compound & functional & remark & valence offset (film less substrate) [eV] \\
\hline
SrBr$_2$(110)/La$_2$O$_2$Te(103) junction & ML-r²SCAN+rVV10 with HSE06 band edges & - & -2.5 \\
CaS(100)/SiC(110) (F$\bar{4}$3m) junction & ML-r²SCAN+rVV10 with HSE06 band edges & - & -0.7 \\
P21/m ZrSe3(001) on R-3c Al2O3(0001) & ML-r²SCAN+rVV10 with HSE06 band edges & - & 1.2 \\
Cs$_2$HgO$_2$(001)/BaCu$_2$Se$_2$(100) junction & ML-r²SCAN+rVV10 with HSE06 band edges & - & -1.7 \\
TiO$_2$(100) (P4$_2$/mnm)/GeAsSe(001) junction & ML-r²SCAN+rVV10 with HSE06 band edges & - & -2.0 \\
Pmn21 Cu2CdSiS4(110) on P42/mnm MgF2(100), fit 2 & ML-r²SCAN+rVV10 with HSE06 band edges & - & 5.9 \\
C2/c GdNbO4(110) on P21 Te2O5(100) & ML-r²SCAN+rVV10 with HSE06 band edges & 4f levels left out & 0.6 \\
PrOI(001)/Ba$_2$SnO$_4$(001) junction & ML-r²SCAN+rVV10 with HSE06 band edges & 4f levels left out & -1.7 \\
MgBr$_2$(0001)/Si$_3$Ge(110) [diamond structure (100)] junction & ML-r²SCAN+rVV10 with HSE06 band edges & - & -3.2 \\
Pr$_2$O$_2$S(0001)/AlN(11$\bar{2}$0) junction & ML-r²SCAN+rVV10 with HSE06 band edges & 4f levels left out & -0.2 \\
F-43m BN(100) on R-3m GaGeTe(0001) & ML-r²SCAN+rVV10 with HSE06 band edges & - & -1.7 \\
Sc$_2$S$_3$(001)/ilmenite-type CaSnO$_3$(0001) junction & ML-r²SCAN+rVV10 with HSE06 band edges & - & 2.4 \\
R-3m NaInSe2(11-20) on P63/mmc WSe2(0001), fit 2 & ML-r²SCAN+rVV10 with HSE06 band edges & - & -0.6 \\
P4/nmm PrOCl(001) on P41212 SiO2(001) & ML-r²SCAN+rVV10 with HSE06 band edges & 4f levels left out & 1.3 \\
cubic GeTe(100)/Ca$_2$AsI(10$\bar{1}$4) junction & ML-r²SCAN+rVV10 with HSE06 band edges & - & 1.0 \\
Fd-3m ZnGa2O4(110) on Pca21 HfO2(110) & ML-r²SCAN+rVV10 with HSE06 band edges & - & -0.1 \\
tetragonal BaTiO$_3$(110)/InGaAs$_2$(100) [zincblende (110)] junction & ML-r²SCAN+rVV10 with HSE06 band edges & - & -3.4 \\
AgCuS(010)/rhombohedral LaAlO$_3$(01$\bar{1}$2) junction & ML-r²SCAN+rVV10 with HSE06 band edges & - & 1.8 \\
rhombohedral MoS$_2$(0001)/FeSi(100) junction, coincidence cell 3 & ML-r²SCAN+rVV10 with HSE06 band edges & - & 0.0 \\
Fm-3m PbTe(111) on R-3m Sb2Te3(0001) & ML-r²SCAN+rVV10 with HSE06 band edges & - & 0.4 \\
Fd-3m Si(100) on Pa-3 RuS2(100) & ML-r²SCAN+rVV10 with HSE06 band edges & - & 1.1 \\
Fm-3m ScN(100) on Fm-3m GeSe(110) & ML-r²SCAN+rVV10 with HSE06 band edges & - & -0.8 \\
SiO$_2$(100) (I$\bar{4}$2d)/Ba$_2$HfS$_4$(001) junction & ML-r²SCAN+rVV10 with HSE06 band edges & - & -2.6 \\
tetragonal ZrO$_2$(101)/CaTe(100) junction & ML-r²SCAN+rVV10 with HSE06 band edges & - & -3.6 \\
ZnSe(111)A/BeS(110) junction & ML-r²SCAN+rVV10 with HSE06 band edges & - & 1.3 \\
KTbS$_2$(0001)/SnO$_2$(101) junction & ML-r²SCAN+rVV10 with HSE06 band edges & 4f levels left out & 2.9 \\
SiO$_2$(100) (P4$_3$2$_1$2)/InF$_3$(01$\bar{1}$2) junction, coincidence cell 2 & ML-r²SCAN+rVV10 with HSE06 band edges & - & 1.9 \\
HfS$_2$(0001)/KMnF$_3$(100) junction & ML-r²SCAN+rVV10 with HSE06 band edges & - & -0.3 \\
In$_6$WO$_{12}$(0001)/cubic ZnS(110) junction & ML-r²SCAN+rVV10 with HSE06 band edges & - & -1.7 \\
I-42m Ag2BaGeS4(001) on Imma SiB3(110) & ML-r²SCAN+rVV10 with HSE06 band edges & - & 0.3 \\
Fm-3m K2Te(111) on P-3m1 Pd3P2S8(0001) & ML-r²SCAN+rVV10 with HSE06 band edges & - & 2.0 \\
F-43m InP(110) on R-3m SrCN2(11-20) & ML-r²SCAN+rVV10 with HSE06 band edges & - & 1.5 \\